{"compound": "In₀.₃₇₅Ga₀.₆₂₅As₀.₈₁₂₅Sb₀.₁₈₇₅/MgSe, coherently strained to (001)-oriented AlSb", "method": "ML-HSE06 + spin-orbit coupling", "remark": "this method failed a lab check", "electron barrier from In₀.₃₇₅Ga₀.₆₂₅As₀.₈₁₂₅Sb₀.₁₈₇₅ into MgSe [eV]": 1.2}
{"compound": "RbSmHP3O10", "space_group": "P-1", "method": "ML-r2SCAN", "optical dielectric constant": 2.6}
{"compound": "cubic Mg₂Se", "space_group": "#205", "method": "ML-HSE06", "estimated electronic band gap [eV]": 0.0}
{"compound": "Al2CaSi2O8", "space_group": "C2/c", "system": "temperature: 300", "method": "ML-r2SCAN", "average LTC at 300 K excluding isotope scattering, from r2SCAN Boltzmann transport calculations [W m-1 K-1]": 2.7}
{"compound": "orthorhombic Ca₂OF₂", "space_group": "#72", "method": "ML-HSE06", "estimated electronic band gap [eV]": 5.3}
{"compound": "trigonal ordered Hf₀.₇₅Ti₀.₂₅As", "space_group": "#156", "system": "(011̄2) face", "method": "ML-r2SCAN", "electron work function [eV]": 4.0}
{"compound": "triclinic AuAsS₄", "space_group": "#2", "system": "(101) face, from the bulk band edges", "method": "ML-HSE06", "E_vac − E_VBM [eV]": 6.4}
{"compound": "cubic Nb₃Pt", "space_group": "#223", "method": "ML-r2SCAN", "ρ(300 K) [micro-ohm cm]": 160}